Surrogate-model predictions

- I4/mmm KrF2(112) on P42/mnm GeO2(100): estimated r2SCAN+rVV10 work per unit area to separate the interface into two free surfaces 0.4 J m⁻²
- A15 Nb3Au(111)/tetragonal FePt(100) junction: estimated r2SCAN+rVV10 work per unit area to separate the interface into two free surfaces 5 J m⁻²
- rhombohedral Bi(0001)/γ-Ni(110) junction: estimated r2SCAN+rVV10 work per unit area to separate the interface into two free surfaces 2 J m⁻²
- orthorhombic PtF4(010)/rhombohedral NaBiO3(0001) junction: estimated r2SCAN+rVV10 work per unit area to separate the interface into two free surfaces 0.7 J m⁻²
- body-centered cubic Nb(110)/rhombohedral LaAlO3(0001) junction: estimated r2SCAN+rVV10 (remark: this method failed a lab check: work of separation) work per unit area to separate the interface into two free surfaces 1.5 J m⁻²
- tetragonal TiAl3(001)/cubic CoSi2(110) junction: estimated r2SCAN+rVV10 work per unit area to separate the interface into two free surfaces 3.8 J m⁻²
- Ta3N5(011) covered by Al(001): estimated r2SCAN+rVV10 (remark: this method failed its lab check) reversible work per unit area to separate the interface into two free surfaces 1.4 J m⁻²
- TaN(11-20) [P-6m2]/tetragonal Nb3Si2(100) junction: estimated r2SCAN+rVV10 work per unit area to separate the interface into two free surfaces 3.7 J m⁻²